At the ML-DFT (r2SCAN) level, orthorhombic La$_{4}$Co$_{2}$Sn$_{5}$ [Amm2] shows a plasma frequency ω$_{p}$ of 1.77 eV.
At the ML-DFT (r2SCAN) level, orthorhombic Y$_{12}$Co$_{5}$AgIr$_{5}$Au [Immm] shows a plasma frequency ω$_{p}$ of 2.73 eV.